Rough figures, taken from calculations and perturbed at random

We ran approximate HSE06 on Y on the Al sublattice immediately neighbouring S substituting for N in wurtzite AlN and found that its neutral binding energy is -0.26 eV.
When a complex of a V_Hf vacancy and a H_i interstitial in HfO2 (Pca21) is calculated with approximate HSE06 (remark: the host may rearrange around v_Hf–H_i(+1); the host may rearrange around v_Hf–H_i(0)), the transition level for +1/0 relative to the VBM is 1.46 eV.